Estimates, from a fitted model

For each compound: ML-estimated band gap [eV]; ML-estimated average volume per atom [Å³/atom]
Cd0.75Sr0.25O | 2.59, 13.87
KGdSnSe4 (P21) | 1.97, 30.2
RbEuSnS3.6Se0.4 | 1.65, 28.2
Cu9V6Sr5O29 | 1.95, 12.72
MnDy2O6 (P4_2/mnm, tetragonal) | 1.46, 12.30
H0.94F0.06I | 3.99, 27.9
Mg0.25Be0.75Se (F-43m, cubic) | 3.98, 19.04
KSrSb3S6 | 1.83, 26.6
GaInCaS4 | 3.23, 23.6
GaP0.64As0.36 | 2.07, 21.1
Tl3Sb0.2Bi1.8Br9 | 2.42, 33.9
Ir0.58Rh0.36Se1.97S0.03 | 0.68, 18.81
Ge0.99Cr0.01Te | 0.64, 27.2
CaCdSiS4 | 3.55, 22.6
Cs2NaLaBr4.5Cl1.5 | 5.81, 36.8
FeSbO3 | 1.88, 12.80